La4AcN5 [#71] was studied in ML-r2SCAN+rVV10, where its elastic shear modulus equals 62 GPa.
The (0001) surface of SrPo2O6 [P-31m] was studied in ML-RPBE, where its RPBE ΔE_ads(*N) equals 2.63 eV.
Within ML-r2SCAN+rVV10, amorphous Ge–As–Se–S (16 at.% Ge, 9 at.% As, 41 at.% Se and 34 at.% S) (remark: a learned potential made the glass) is found to have an elastic modulus (E) of 12.5 GPa.
ordered Ga0.75In0.25P [#121] was studied in ML-r²SCAN, where its high-frequency dielectric constant equals 9.5.
a (112)-oriented YRhIn4Ga surface [#123] was studied in ML-r²SCAN, where its workfunction equals 4.14 eV.
Within ML-HSE06 with spin–orbit coupling, the CdSe/In0.1875Al0.8125As0.8125Sb0.1875 heterojunction, pseudomorphic on InAs0.8125P0.1875(001) (remark: this method failed a lab check) is found to have a ΔEv (CdSe relative to In0.1875Al0.8125As0.8125Sb0.1875) of -0.82 eV.
Within ML-r2SCAN+rVV10, a (10-11)-oriented SbPF6 surface [#148] is found to have a surface formation energy of 0.12 J/m^2.
the AlSb0.1875As0.8125/GaSb0.9375As0.0625 heterojunction, pseudomorphic on InP(110) was studied in ML-HSE06 with spin–orbit coupling (remark: this method failed a lab check), where its ΔEv (AlAs0.8125Sb0.1875 relative to GaAs0.0625Sb0.9375) equals -1.09 eV.
Within ML-r²SCAN, a neutral V_Dy center in Dy2Ru2GaAl3 [#38] (Dy-rich limit) is found to have a formation energy E_f of 3.69 eV.
Within ML-r²SCAN, aluminum containing dissolved niobium at 400 kelvin is found to have a ΔG_seg at grain boundaries of -0.39 eV.
Within ML-r²SCAN, Ta14Nb9N30 [#123] is found to have an elastic shear modulus of 183 GPa.
Within ML-r²SCAN, the (10-1) surface of CuP2O6 (copper(II) metaphosphate) [#14] is found to have an ionization potential (IP) of 7.79 eV.
Within ML-r2SCAN, quasi-harmonic to first order, ScNi6Ge6 [#191] is found to have a r²SCAN orientation-averaged coefficient of linear thermal expansion at 300 K of 13.5 ppm/°C.
Rh2MoS5 [#1] was studied in ML-r2SCAN+U, where its predicted energy band gap equals 0.34 eV.
Within ML-r2SCAN+rVV10, MgI2 (0001) on Ta (100) (remark: this method failed a lab check) is found to have an interfacial work of separation of 0.67 J/m^2.
Within ML-RPBE, a (001)-oriented LaRhIrSnP surface [#129] is found to have a CH3 adsorption energy using the revised PBE functional of Hammer, Hansen and Nørskov of 0.63 eV.
A neutral V_O center in FrScO2 [#129] (O-rich limit) was studied in ML-r²SCAN, where its formation energy E_f equals 6.41 eV.
Ru(0001) on Ti-ended PbTiO3(100) (tetragonal perovskite structure) was studied in ML-r2SCAN+rVV10 (remark: this method failed a lab check), where its interfacial work of separation equals 1.96 J/m^2.
A F_Se center in PbSe (lead(II) selenide) [#225] was studied in ML-r2SCAN+rVV10 with HSE06 band edges (remark: further charges may be stable), where its (-1/0) CTL above the VBM equals 0.84 eV.
Within ML-r2SCAN+rVV10, a (302)-oriented La2RhSi surface [#38] is found to have a workfunction of 3.01 eV.
Within ML-DD-RSH-CAM, Hf on Y's site in Y2ZnTi2S7 [C2/m] (remark: further charges may be stable) is found to have a (0/+1) CTL above the VBM of 1.47 eV.
bilayer InGeTe was studied in ML-r2SCAN+rVV10 (remark: this method failed a lab check), where its work of adhesion equals 0.253 J/m^2.
a (100)-oriented Ba2Zn2O3 surface [#12] (from the bulk band edges) was studied in ML-r²SCAN, where its ionization potential (IP) equals 3.20 eV.
Within ML-r2SCAN with HSE06 band edges, a Nb_W center in Sr3WN4 [#31] (remark: further charges may be stable) is found to have a (-1/0) CTL above the VBM of 0.85 eV.
Within ML-r²SCAN, a-SiO2/a-HfO2 (oxide layer: 75% V + 25% Po) (remark: a learned potential made the glass; this method failed a lab check; the HfO2 is largely crystalline) is found to have a threshold voltage shift ΔVth of -0.601 V.
Within ML-r2SCAN+rVV10 with HSE06 band edges, TaS2/HfSe2 monolayer (remark: this method failed a lab check) is found to have a barrier height ΦBn of 1.14 eV.
Rh6NbSb3 [P2/m] was studied in ML-r²SCAN, where its predicted energy band gap equals 0.00 eV.
Within ML-r2SCAN+rVV10, amorphous PbScOx (Pb:Sc = 92:8) (remark: a learned potential made the glass) is found to have a dens. of 7.81 g cm⁻³.
Within ML-r²SCAN, La2Si4AgSn4 [#139] is found to have a bare plasma frequency ωpl of 4.37 eV.
SrPt5 [#191] was studied in ML-r²SCAN (remark: without LO-TO splitting), where its highest Γ-point phonon frequency equals 213 cm^-1.
Within ML-r2SCAN+rVV10, TaB2 (10-11) on YOF (0001) (remark: this method failed a lab check) is found to have an interfacial work of separation of 0.55 J/m^2.
β-Ga2O3/β-AlIn0.25Ga0.75O3 on β-Al1.25In0.25Ga0.5O3(001) was studied in an ML model of a dielectric-dependent hybrid with spin–orbit coupling (remark: this method failed a lab check), where its ΔEv (β-Ga2O3 relative to β-AlIn0.25Ga0.75O3) equals 0.11 eV.